Estimated by a model fitted to DFT

1. alpha-quartz SiO2 (space group P3221), Hf on Si's site next to interstitial Si: ML-estimated HSE06 hybrid DFT association energy (Fermi energy at the valence band edge, isolated defects minus complex) 0.63 eV
2. α-Al2O3 (space group R-3c), Be on Al's site next to P on Al's site: ML-HSE06 hybrid DFT association energy (neutral defects, isolated defects minus complex) 4.12 eV
3. β-trisilicon tetranitride, (Ta_Si–Ga_Si) defect complex: surrogate HSE06 hybrid DFT (remark: shallow levels aren't counted) ε(-/2-) − Ev 5.1 eV
4. CuAu-I ordered InGaAs2, (Ti_In–Si_In) defect complex, an ordered alloy: ML-estimated HSE06 hybrid DFT association energy (Si_In (q = +1) + Ti_In (q = +1) → (Si_In–Ti_In) (q = +2), isolated defects minus complex) -0.31 eV
5. HfO2 (space group Pca21), Ca on Hf's site next to interstitial Ni: surrogate HSE06 hybrid DFT (remark: shallow levels aren't counted) acceptor ionization energy (0/-) 2.8 eV
6. rock-salt titanium(III) nitride (space group Fm-3m, no. 225), He hopping between interstitial positions: estimated r2SCAN meta-GGA migration barrier 0.82 eV
7. rutile GeO2 (space group P42/mnm), interstitial C next to interstitial Cu: surrogate HSE06 hybrid DFT association energy (C_i (q = 0) + Cu_i (q = 0) → (C_i–Cu_i) (q = 0), isolated defects minus complex) 1.53 eV
8. carbon (space group Fd-3m, no. 227), (F_i–N_C) defect complex: estimated HSE06 hybrid DFT association energy (N_C (q = 0) + F_i (q = -1) → (N_C–F_i) (q = -1), isolated defects minus complex) 1.06 eV